Cs₂Sr(TeO₃)₂ [R3̄m, rhombohedral]
functional: ML-hybrid DFT (HSE06)
predicted E_gap: 5.0 eV

SrAg₂Ir₂ [I4/mmm, tetragonal]
functional: ML-hybrid DFT (HSE06)
predicted E_gap: 0.0 eV

CsAgMoS₄ [P2, monoclinic]
functional: ML-hybrid DFT (HSE06)
predicted E_gap: 2.0 eV

Sr₃Co₂O₆ [C2, monoclinic]
functional: ML-hybrid DFT (HSE06)
predicted E_gap: 2.5 eV

K2CdBr2Cl2 [Ama2]
functional: ML-hybrid DFT (HSE06)
predicted E_gap: 4.8 eV

TlSi₂₄As₈ [P3̄m1, trigonal]
functional: ML-hybrid DFT (HSE06)
predicted E_gap: 0.1 eV

Tl₂AgMnCl₅ [Cmc2₁, orthorhombic]
functional: ML-hybrid DFT (HSE06)
predicted E_gap: 3.7 eV

RaSrSe2 [R-3m]
functional: ML-hybrid DFT (HSE06)
predicted E_gap: 2.9 eV